Task: estimate the ML-r²SCAN result for a crystalline IrW gate on a-ZrO2 (remark: a learned potential made the glass).
Answer: rigid work of separation 3.13 J m-2

Task: estimate the ML-r²SCAN result for an OsIr gate on a-Al2O3 (remark: a learned potential made the glass).
Answer: rigid work of separation 1.64 J m-2

Q: What does ML-r²SCAN give for a ScW gate on a-Al2O3, with 7 interfacial O atoms per nm² (remark: a learned potential made the glass)?
A: The rigid work of separation is 2.75 J m-2.

Task: estimate the ML-r²SCAN result for a Ru3Y gate on a-ZrO2 (remark: a learned potential made the glass).
Answer: rigid work of separation 3.35 J m-2

Task: estimate the ML-r²SCAN result for largely disordered NiPb on amorphous Al2O3 with 4.5 O/nm² between them (remark: a learned potential made the glass).
Answer: rigid work of separation 1.51 J m-2

Task: estimate the ML-r²SCAN result for Ni3Ta on amorphous HfO2 (remark: a learned potential made the glass).
Answer: rigid work of separation 2.39 J m-2

Task: estimate the ML-r²SCAN result for a crystalline IrTiC2 gate on a-HfSiO4, with 4.5 interfacial O atoms per nm² (remark: a learned potential made the glass).
Answer: rigid work of separation 1.88 J m-2

Task: estimate the ML-r²SCAN result for BaSi on amorphous HfSiO4 (remark: a learned potential made the glass).
Answer: rigid work of separation 1.95 J m-2

Q: What does ML-r²SCAN give for a Nb3Ca gate on a-HfSiO4 (remark: a learned potential made the glass)?
A: The rigid work of separation is 2.21 J m-2.

Q: What does ML-r²SCAN give for a Ta3Cu gate on a-Al2O3 (remark: a learned potential made the glass)?
A: The rigid work of separation is 2.38 J m-2.

Q: What does ML-r²SCAN give for a Hf3Pb gate on a-SiO2 (remark: a learned potential made the glass)?
A: The rigid work of separation is 0.96 J m-2.

Q: What does ML-r²SCAN give for a crystalline Nb3ScC4 gate on a-HfO2 (remark: a learned potential made the glass)?
A: The rigid work of separation is 1.90 J m-2.

Q: What does ML-r²SCAN give for GaV on amorphous HfO2 with 7 O/nm² between them (remark: a learned potential made the glass)?
A: The rigid work of separation is 2.64 J m-2.

Q: What does ML-r²SCAN give for LuTa on amorphous Al2O3 with 4.5 O/nm² between them (remark: a learned potential made the glass)?
A: The rigid work of separation is 3.34 J m-2.

Task: estimate the ML-r²SCAN result for a crystalline Zr3WN4 gate on a-HfO2 (remark: a learned potential made the glass).
Answer: rigid work of separation 1.77 J m-2

Task: estimate the ML-r²SCAN result for a BaNb gate on a-ZrO2, with 4.5 interfacial O atoms per nm² (remark: a learned potential made the glass).
Answer: rigid work of separation 2.97 J m-2

Task: estimate the ML-r²SCAN result for crystalline Cd on amorphous ZrO2 with 4.5 O/nm² between them (remark: a learned potential made the glass).
Answer: rigid work of separation 3.02 J m-2

Task: estimate the ML-r²SCAN result for a crystalline NbRe gate on a-Al2O3 (remark: a learned potential made the glass).
Answer: rigid work of separation 2.92 J m-2

Task: estimate the ML-r²SCAN result for a Mo3V gate on a-ZrO2 (remark: a learned potential made the glass).
Answer: rigid work of separation 3.04 J m-2

Task: estimate the ML-r²SCAN result for Pt3Bi on amorphous SiO2 (remark: a learned potential made the glass).
Answer: rigid work of separation 0.10 J m-2

Task: estimate the ML-r²SCAN result for a crystalline MoVN2 gate on a-SiO2 (remark: a learned potential made the glass).
Answer: rigid work of separation 0.80 J m-2

Task: estimate the ML-r²SCAN result for a Zr3Zn gate on a-Al2O3 (remark: a learned potential made the glass).
Answer: rigid work of separation 2.83 J m-2

Q: What does ML-r²SCAN give for a Bi3Co gate on a-Al2O3, with 4.5 interfacial O atoms per nm² (remark: a learned potential made the glass)?
A: The rigid work of separation is 1.59 J m-2.

Q: What does ML-r²SCAN give for crystalline Ti3ScN4 on amorphous HfO2 with 2 O/nm² between them (remark: a learned potential made the glass)?
A: The rigid work of separation is 3.42 J m-2.

Q: What does ML-r²SCAN give for a crystalline NbAlN2 gate on a-ZrO2, with 7 interfacial O atoms per nm² (remark: a learned potential made the glass)?
A: The rigid work of separation is 5.05 J m-2.

Q: What does ML-r²SCAN give for an IrV gate on a-HfO2, with 4.5 interfacial O atoms per nm² (remark: a learned potential made the glass)?
A: The rigid work of separation is 3.48 J m-2.

Task: estimate the ML-r²SCAN result for a Zn3Re gate on a-ZrO2 (remark: a learned potential made the glass).
Answer: rigid work of separation 1.02 J m-2

Task: estimate the ML-r²SCAN result for crystalline V3MoN4 on amorphous HfO2 with 4.5 O/nm² between them (remark: a learned potential made the glass).
Answer: rigid work of separation 3.58 J m-2

Task: estimate the ML-r²SCAN result for a RhPt gate on a-Al2O3 (remark: a learned potential made the glass).
Answer: rigid work of separation 1.27 J m-2

Q: What does ML-r²SCAN give for a Ni3In gate on a-HfSiO4 (remark: a learned potential made the glass)?
A: The rigid work of separation is 0.50 J m-2.

Q: What does ML-r²SCAN give for crystalline Nb3ZrSc4 on amorphous HfO2 (remark: a learned potential made the glass)?
A: The rigid work of separation is 4.09 J m-2.

Q: What does ML-r²SCAN give for a crystalline Ti3Ir gate on a-HfSiO4 (remark: a learned potential made the glass)?
A: The rigid work of separation is 3.29 J m-2.